Surrogate-model predictions

## anatase (O<sub>2</sub>Ti), (Re<sub>Ti</sub>–Ga<sub>Ti</sub>) defect complex
surrogate hybrid DFT (HSE06) results
remark: shallow levels aren't counted
(2+/+) thermodynamic transition level above the valence band edge: 2.79 eV

## α-quartz O<sub>2</sub>Si, vanadium interstitial complexed with a carbon dopant on a silicon site
estimated hybrid DFT (HSE06) results
remark: shallow levels aren't counted
(2+/+) thermodynamic transition level above the valence band edge: 3.14 eV

## A-type La<sub>2</sub>O<sub>3</sub>, (C<sub>i</sub>–Se<sub>O</sub>) defect complex
ML-estimated hybrid DFT (HSE06) results
association energy (energy cost of separating the pair) for Se<sub>O</sub><sup>0</sup> + C<sub>i</sub><sup>2-</sup> ⇌ (Se<sub>O</sub>–C<sub>i</sub>)<sup>2-</sup>: 0.42 eV

## monoclinic ZrO2 (P21/c), Cd on Zr's site next to F on O's site
estimated hybrid DFT (HSE06) results
association energy (energy cost of separating the pair) for neutral pair from neutral constituents: 4.57 eV

## cubic diamond (C), vanadium interstitial complexed with indium on a lattice site
surrogate hybrid DFT (HSE06) results
association energy (energy cost of separating the pair) for neutral pair from neutral constituents: 4.8 eV

## Si (Fd-3m), Fe migration by the vacancy mechanism, diamond-cubic, on Si's site, paired with a vacancy of Si, charge +2
ML-predicted DFT (r2SCAN) results
migration barrier: 1.5 eV

## baddeleyite-type HfO<sub>2</sub>, (Ni<sub>i</sub>–F<sub>O</sub>) defect complex
ML-predicted hybrid DFT (HSE06) results
association energy (energy cost of separating the pair) for F<sub>O</sub><sup>+</sup> + Ni<sub>i</sub><sup>-</sup> ⇌ (F<sub>O</sub>–Ni<sub>i</sub>)<sup>0</sup>: 0.58 eV

## zinc-blende Si<sub>0.5</sub>Ge<sub>0.5</sub>, (Se<sub>Ge</sub>–Pt<sub>Ge</sub>) defect complex, long-range-ordered alloy
ML-hybrid DFT (HSE06) results
association energy (energy cost of separating the pair) for neutral pair from neutral constituents: 1.2 eV

## 4H-CSi, (In<sub>Si</sub>–F<sub>C</sub>) defect complex
ML-estimated hybrid DFT (HSE06) results
remark: shallow levels aren't counted
(0/−) thermodynamic transition level above the valence band edge: 3.13 eV

## BN (F-43m), (Si<sub>B</sub>–P<sub>B</sub>) defect complex
estimated hybrid DFT (HSE06) results
association energy (energy cost of separating the pair) for P<sub>B</sub><sup>0</sup> + Si<sub>B</sub><sup>+</sup> ⇌ (P<sub>B</sub>–Si<sub>B</sub>)<sup>+</sup>: 0.41 eV

## fluorite-type CaF<sub>2</sub>, fluorine-vacancy-assisted migration of fluorine-site bromine, charge state -1
surrogate hybrid DFT (HSE06) results
migration barrier: 3.06 eV

## molybdenite (MoS<sub>2</sub>) (P6<sub>3</sub>/mmc), (Cl<sub>i</sub>–Ti<sub>Mo</sub>) defect complex
estimated hybrid DFT (HSE06) results
remark: shallow levels aren't counted
(0/−) thermodynamic transition level above the valence band edge: 0.23 eV

## TeZn, zinc-vacancy-assisted migration of zinc-site boron, charge state -1
estimated DFT (r2SCAN) results
migration barrier: 1.69 eV

## monoclinic Ga<sub>2</sub>O<sub>3</sub>, (S<sub>O</sub>–B<sub>Ga</sub>) defect complex
surrogate hybrid DFT (HSE06) results
association energy (energy cost of separating the pair) for B<sub>Ga</sub><sup>0</sup> + S<sub>O</sub><sup>2+</sup> ⇌ (B<sub>Ga</sub>–S<sub>O</sub>)<sup>2+</sup>: 1.08 eV

## θ-Al<sub>2</sub>O<sub>3</sub>, As<sub>i</sub> diffusion, charge state +3
surrogate DFT (r2SCAN) results
migration barrier: 1.14 eV

## CuAu-type In<sub>0.5</sub>Ga<sub>0.5</sub>As, (Co<sub>i</sub>–Cu<sub>Ga</sub>) defect complex, long-range-ordered alloy
surrogate hybrid DFT (HSE06) results
remark: shallow levels aren't counted
(0/−) thermodynamic transition level below the conduction band edge: 0.1 eV

## ZrSiO4 (I41/amd), Ta migration by the interstitial mechanism, zircon-type, charge +3
ML-hybrid DFT (HSE06) results
migration barrier: 0.67 eV

## Ge, vanadium interstitial complexed with tellurium on a lattice site
ML-predicted hybrid DFT (HSE06) results
remark: shallow levels aren't counted
(3+/2+) thermodynamic transition level above the valence band edge: 0.09 eV

## sphalerite (SZn), (V<sub>S</sub>–Zr<sub>Zn</sub>) defect complex
ML-predicted hybrid DFT (HSE06) results
remark: shallow levels aren't counted
(+/0) thermodynamic transition level above the valence band edge: 1.95 eV

## C-type O<sub>3</sub>Sc<sub>2</sub>, (O<sub>i</sub>–Ta<sub>Sc</sub>) defect complex
ML-estimated hybrid DFT (HSE06) results
association energy (energy cost of separating the pair) for Ta<sub>Sc</sub><sup>2+</sup> + O<sub>i</sub><sup>0</sup> ⇌ (Ta<sub>Sc</sub>–O<sub>i</sub>)<sup>2+</sup>: -0.05 eV

## rutile GeO<sub>2</sub>, S<sub>i</sub> diffusion, charge state +2
ML-DFT (r2SCAN) results
migration barrier: 1.48 eV

## InP, (Ni<sub>i</sub>–Be<sub>In</sub>) defect complex
ML-hybrid DFT (HSE06) results
remark: shallow levels aren't counted
(0/−) thermodynamic transition level above the valence band edge: 0.77 eV

## wurtzite GaN (P63mc), S on N's site next to Ti on Ga's site
ML-estimated hybrid DFT (HSE06) results
remark: shallow levels aren't counted
(2+/+) thermodynamic transition level above the valence band edge: 2.01 eV

## beta-N<sub>4</sub>Si<sub>3</sub> (P6<sub>3</sub>/m), (Ca<sub>Si</sub>–C<sub>Si</sub>) defect complex
ML-estimated hybrid DFT (HSE06) results
association energy (energy cost of separating the pair) for E<sub>F</sub> = E<sub>v</sub> + E<sub>g</sub>/2: 1.1 eV